Estimated by a model fitted to DFT

When the Si monovacancy as a nearest neighbour of the I-on-Ge substitution in SiGe, ordered as zinc blende (the real alloy is random) is calculated with ML-estimated HSE06, the equilibrium binding energy at mid-gap is 3.21 eV.

We ran ML-HSE06 on the F_O-Re_Al complex in θ-Al2O3 and found that its association energy for F_O(-1) + Re_Al(-1) → F_O–Re_Al(-2) is 1.17 eV.

We ran estimated HSE06 on the Mo-on-Hf substitution and W substituting for Hf side by side in baddeleyite-type HfO2 and found that its binding energy for Mo_Hf(+1) + W_Hf(+2) → Mo_Hf–W_Hf(+3) is -0.27 eV.

When a complex of Cu replacing an In atom and an O atom occupying an In site in bixbyite In2O3 in Ia-3 is calculated with surrogate HSE06 (remark: shallow levels aren't counted), the 0/-1 thermodynamic level (from VBM) is 1.74 eV.

When substitutional W on the Ga sublattice beside Nb in place of one Ga atom in zinc-blende GaAs in F-43m is calculated with estimated HSE06, the pair binding energy (Nb_Ga(0) + W_Ga(+1) → Nb_Ga–W_Ga(+1)) is 0.28 eV.

When Lu on Ga's site next to P on N's site in wurtzite GaN is calculated with surrogate HSE06, the binding energy of the pair in charge state +5 is 0.18 eV.

We ran ML-predicted HSE06 on a vacant Si site beside P replacing a Si atom in 4H-SiC in P63mc and found that its reaction energy gain for P_Si(+1) + v_Si(-3) → P_Si–v_Si(-2) is 1.6 eV.

When germanium on the zirconium site next to a manganese atom at an interstitial site in Hf0.5Zr0.5O2 in hafnia's polar orthorhombic form, with Hf and Zr in alternate (001) planes is calculated with ML-HSE06, the binding energy (positive if they attract) (Ge_Zr(0) + Mn_i(0) → Ge_Zr–Mn_i(0)) is 0.74 eV.

We ran surrogate HSE06 on Y substituting for Ga next to Zn substituting for Ga in In0.5Ga0.5As, with In and Ga in alternate (001) planes (the real alloy is mostly random) and found that its binding energy (positive if they attract) (Y_Ga(0) + Zn_Ga(-1) + h⁺ → Y_Ga–Zn_Ga(0)) is 0.05 eV.

When the Br_N substitutional defect immediately neighbouring the Ni interstitial in h-BN is calculated with ML-predicted HSE06, the fixed-charge binding energy (q = 0) is 1.75 eV.

When a nearest-neighbor pair of a Sb atom occupying a C site and an As_C substitution in diamond is calculated with ML-predicted HSE06 (remark: shallow levels aren't counted), the ε(+2/+1) − E_V is 3.24 eV.

When a F_O substitution beside substitutional beryllium on the titanium sublattice in rutile TiO2 is calculated with ML-HSE06, the binding energy of the pair in charge state +1 is 0.37 eV.

We ran ML-predicted HSE06 on a single F interstitial as a nearest neighbour of an interstitial Fe atom in silicon and found that its binding energy of the neutral pair is 1.26 eV.

When a Ti_Zr substitution beside an In_Zr substitution in monoclinic ZrO2 is calculated with ML-estimated HSE06 (remark: shallow levels aren't counted), the transition level below conduction band (-1/-2) is 1.23 eV.

When the As_O-Mo_Ga pair in β-Ga2O3 is calculated with ML-estimated HSE06, the complex binding energy, As_O(0) + Mo_Ga(+1) → As_O–Mo_Ga(+1) is 1.01 eV.

We ran surrogate HSE06 on the nearest-neighbour configuration of one Ga atom in place of a host Zn atom and a single W atom replacing Zn in zinc-blende ZnSe and found that its binding energy (positive if they attract) (Ga_Zn(+1) + W_Zn(-1) → Ga_Zn–W_Zn(0)) is 0.45 eV.

When Li on Zn's site next to Re on Zn's site in InGaZnO4 in P2/m (an ordered alloy) is calculated with ML-HSE06 (remark: shallow levels aren't counted), the position of the +3/+2 level above the VBM is 1.34 eV.

When the N interstitial [+1] in GaP (zinc-blende) is calculated with ML-estimated r2SCAN, the migration barrier is 1.4 eV.

We ran ML-estimated HSE06 on a Sb_Si substitution beside a F_O substitution in α-quartz SiO2 (remark: shallow levels aren't counted) and found that its position of the +2/0 level above the VBM is 2.44 eV.

We ran ML-estimated HSE06 on an extra, interstitial Cl atom next to a K interstitial in cuprite Cu2O and found that its binding energy evaluated at mid-gap is 0.81 eV.